Crystal  Space group  Functional  Electron effective mass m* [m_0]
Rb4CrRh3F24  R-3  ML-r2SCAN  32
Na2CaUS8 (sodium calcium uranium sulfide)  P2/m, No. 10  ML-r²SCAN+U  10
Rb3YTi2O7  C2/c  ML-r2SCAN  3
Sr2YMn2GaO7  Ima2, No. 46  ML-r²SCAN+U  0.5
Na6Ho2Pt3Br18  R3  ML-r²SCAN+rVV10  2.8
Li4TiF7 (lithium titanium fluoride)  Imm2, No. 44  ML-r2SCAN  23
Ga5AsN6  P2_1/m, No. 11  ML-r2SCAN  0.5
P10H12CuN2O8S2  P2_1/c, No. 14  ML-r²SCAN+rVV10  21
Cd5Te4S  R3m, No. 160  ML-r2SCAN  0.11
C12H8O4  P-1  ML-r²SCAN+rVV10  3
KZnGaAs2 (potassium zinc gallium arsenide)  C2/m, No. 12  ML-r²SCAN+rVV10  0.16
LiY2AgTe4 (lithium yttrium silver telluride)  P3m1, No. 156  ML-r²SCAN+rVV10  0.6
Ba3H3I6ClO19  P-1, No. 2  ML-r²SCAN+rVV10  2.7
Pr2O3 (praseodymium oxide)  P2/c, No. 13  ML-r²SCAN+U  0.9
LiSrMoF6 (lithium strontium molybdenum fluoride)  P312, No. 149  ML-r²SCAN+U  0.7
SrMgF4  I41/amd  ML-r2SCAN  0.6